Estimates, from a fitted model

# ML-estimated band gap E_g [electron-volts]; ML-estimated bulk modulus [GPa]; ML-estimated Vickers hardness [HV]; ML-estimated relative permittivity; ML-estimated melting temperature T_m [K]
MoNa3IO4: 4.11 29.2 192 6.2 1000
AlKS2: 4.48 26.9 130 7.8 1300
Gd0.02Tl3.98CdI6: 2.80 15.9 43.4 17.9 640
In2.1Ga0.9As2P: 1.01 67 486 13.7 1200
Dy0.4Tb0.6CrO3: 3.01 197 1354 18.6 2600
RuSO4: 2.05 65 783 7.5 950
HoNi0.92Sb0.97Al0.03 (F-43m, #216): 0.21 99 598 20.1 1800
CrHgGaS4: 1.77 56 313 14.2 1200
K2NaSbSe4: 2.10 16.7 87 10.3 820
La5Te2S4N: 1.77 61 315 18.3 1800
K6Rb6Sn5S16: 2.84 16.7 87 7.8 950
K0.5Rb0.5NbO3: 3.42 118 592 104 1500
Ba4As2Te2S5: 1.77 31.0 155 13.2 1200
CsGeF3: 5.20 12.7 132 7.7 560
Zn0.98Cd0.02Rh2O4: 2.09 205 984 10.4 1900
BiOCl0.56Br0.44 (P4/nmm): 2.93 49.7 126 43.9 910
RbH5C3SN2O4: 3.76 14.7 146 4.70 490
Bi0.5Sr0.5FeO2.92: 1.77 133 703 40.3 1500
MnNiDy2O6: 1.65 187 1179 16.9 1900
Au2SnO3Br2: 1.59 47.8 188 10.1 770
Na2LiSb: 1.28 24.2 183 13.6 1000
Na2B2Te5 (Pnma): 1.57 16.9 149 11.1 690
AgScTe2O8: 2.89 121 651 12.2 1300
LaRh0.85Cr0.15O3: 1.24 165 993 18.4 2000
Sr0.9Ca0.1MoO4: 4.39 70 366 9.3 1700
ReP2S9: 1.66 12.9 184 6.7 690
Zn0.3Cd0.7S (P6_3mc, #186): 2.70 64 147 8.6 1600
NbAgH6: 2.60 46.7 246 12.5 590
Mn3Tb2O7: 1.39 160 1247 15.9 2000
CsAl0.11W1.89O6: 3.17 84 554 24.7 1400
AgAl0.13Ga0.87O2 (Pna2_1, #33): 2.29 105 501 9.9 1400
ReOSe: 1.02 146 808 18.4 1700